Estimates for ideal, clean interfaces

At the ML-estimated r2SCAN+rVV10 level, cubic LaS (100) deposited on tetragonal Mo₂N (001) shows a work of separation of 1.92 J/m².